{"formula": "TcPdAl2", "sg": "P4/mmm, #123", "case": "(001) face", "xc": "ML-DFT-r2SCAN", "electron work function [eV]": 4.26}
{"formula": "Ge4H5N3S", "sg": "P-1, #2", "xc": "ML-r2SCAN+rVV10", "hole effective mass mp* [m_0]": 2.54}
{"formula": "PbZrO3(001) [Pbam]/Te(10-10) [P3_121] heterointerface", "xc": "ML-r2SCAN+rVV10 with HSE06 band edges", "valence-band edge of PbZrO3 above that of Te [eV]": -1.35}
{"formula": "C15H16N2O4S", "sg": "P-1, #2", "xc": "ML-r2SCAN+rVV10", "K0 [GPa]": 13.5}